Estimates from a network trained on simulations for possibly hypothetical materials (not calculations).

Task: estimate the ML-r2SCAN+rVV10 result for P4₁2₁2 silica(101) on top of I-42d copper gallium diselenide (110) (remark: this method failed a lab check).
Answer: work of separation 1.4 J/m²

Q: What does ML-r2SCAN+U and HSE06 give for MnNa₂F₄ in Pbam?
A: The static dielectric constant is 7.